Formula & Symmetry & System & Functional & Remark & Result \\
\hline
ZnI2 & I-42d & - & ML-r2SCAN+rVV10 & - & G 9 GPa \\
amorphous SiO2/HfO2 with an oxide layer of 50% Dy and 50% Y & - & - & ML-r²SCAN & a learned potential made the glass; this method failed a lab check; the HfO2 is largely crystalline & threshold-voltage change (ΔV$_{TH}$) -0.39 V \\
Mg(10-10) contact to single-layer Bi$_2$Te$_3$ & - & - & ML-r2SCAN+rVV10 with HSE06 band edges & this method failed a lab check & electron barrier height -0.9 eV \\
monoclinic La$_2$OS$_2$ & P2$_1$/c & - & ML-r2SCAN+rVV10 & - & enthalpy of formation -3.0 eV atom⁻¹ \\
orthorhombic Eu$_4$Al$_3$Ge & Imm2 & - & ML-r²SCAN & - & G 26 GPa \\
orthorhombic Ga$_3$Si$_3$Mo$_2$Pd$_4$ & Pnma & - & ML-r²SCAN & - & intrinsic resistivity at 300 K 45 uOhm cm \\
cubic NbRuSb(110)/orthorhombic Ag$_3$PS$_4$(100) heterojunction & - & - & ML-r2SCAN+rVV10 with HSE06 band edges & - & valence-band offset (NbRuSb minus Ag$_3$PS$_4$) 1.0 eV \\
a-Si$_{0.78}$Sr$_{0.22}$O$_{1.599}$N$_{0.12}$ & - & - & ML-r²SCAN & a learned potential made the glass & predicted electronic band gap taking tail states into account 3.8 eV \\
cubic VTiPd$_2$ & Fm-3m & - & ML-r²SCAN & - & ω$_p$ 3.6 eV \\
ZrGe/β-Ga$_2$O$_3$(100) & - & - & ML-r2SCAN with HSE06 band edges & this method failed a lab check & electron barrier height 0.2 eV \\
SrFeGaP & P4/nmm & - & ML-r²SCAN & - & ω$_p$ 4.2 eV \\
tetragonal LaPtSi$_3$ & I4mm & (1 1 2)-oriented surface & ML-r²SCAN & - & surface energy γ 1.2 J m⁻² \\
trigonal Rb$_2$HfF$_6$ & P-3m1 & - & ML-r²SCAN & - & electronic contribution to the dielectric constant from r2SCAN 2.1 \\
KTaOBr2Cl2 & C2 & - & ML-r2SCAN+rVV10 & - & effective hole mass 2.4 mₑ \\
rhombohedral Ba$_2$CrTaS$_6$ & R-3m & - & ML-HSE06 & - & ion-clamped dielectric constant 8 \\
a-Zr$_{0.49}$Hf$_{0.28}$La$_{0.23}$O$_{0.772}$N$_{0.742}$ & - & - & ML-r²SCAN & a learned potential made the glass & low-frequency dielectric constant 27 \\
cubic ScAu$_2$Cu & Fm-3m & (1 1 1)-oriented surface & ML-r²SCAN & - & WF 4.5 eV \\
CaSiO3 & Cmcm & Ca on O's site & ML-r2SCAN with HSE06 band edges & further charges may be stable & charge-state transition level (0/+) referenced to the VBM 4.9 eV \\
cubic Co & Pm-3n & Ge at infinite dilution & ML-r²SCAN & - & solution energy relative to the elemental solute -0.4 eV \\
trigonal Cr$_2$W$_2$N$_3$ & P-3m1 & - & ML-r²SCAN & - & bulk modulus K 297 GPa \\
hexagonal Mo$_2$GaC(0001)/quartz-type AlAsO$_4$(0001) interface & - & - & ML-r2SCAN+rVV10 with HSE06 band edges & this method failed a lab check & electron barrier height 1.0 eV \\
hexagonal Ru & P6$_3$/mmc & Ag at infinite dilution & ML-r²SCAN & - & solution energy relative to the elemental solute 2.0 eV \\
orthorhombic Th$_3$Cd$_2$C & Cmmm & (1 1 0)-oriented surface & ML-r²SCAN & - & meta-GGA (r2SCAN) adsorption energy for *H -0.8 eV \\
TcLa$_6$RbB$_6$O$_{21}$ & #14 & - & ML-HSE06 & - & predicted electronic band gap 2.3 eV \\
monolayer PdSe2 on Ir(111) & - & - & ML-r2SCAN+rVV10 & - & W$_{ad}$ (unrelaxed) 2.7 J m⁻² \\
Ga$_{0.75}$Al$_{0.25}$As/Ga$_{0.3125}$Al$_{0.6875}$P interface (substrate: Si$_{0.03}$Ge$_{0.97}$(001)) & - & - & ML-HSE06 with spin–orbit coupling & this method failed a lab check & valence-band offset (Al$_{0.25}$Ga$_{0.75}$As minus Al$_{0.6875}$Ga$_{0.3125}$P) 0.6 eV \\
V(110) contact to single-layer h-BN & - & - & ML-r2SCAN+rVV10 with HSE06 band edges & this method failed a lab check & electron barrier height 1.9 eV \\
BeAlCrO4 & P4122 & (102) surface & ML-r2SCAN+rVV10 & - & ionization potential 5.3 eV \\
tetragonal AgCuHgSnS$_4$ & P-4m2 & Ir$_{i}$ center & an ML model of the study of a defect (r2SCAN, against HSE06's band edges) & further charges may be stable & defect formation energy E$_f$ (E$_F$ at midgap, most favorable chemical potentials) 3.0 eV \\
amorphous SiO2/HfO2 with an oxide layer of 75% Mg and 25% In & - & - & ML-r²SCAN & a learned potential made the glass; this method failed a lab check; the HfO2 is largely crystalline & threshold-voltage change (ΔV$_{TH}$) -0.32 V \\
CaIr on a-SiO$_2$ & - & - & ML-r²SCAN & a learned potential made the glass & W$_{sep}$ (unrelaxed) 1.9 J m⁻² \\
MgCs$_2$SiTe$_2$Se$_2$ & #113 & - & ML-r²SCAN & - & electronic contribution to the dielectric constant from r2SCAN 4.6 \\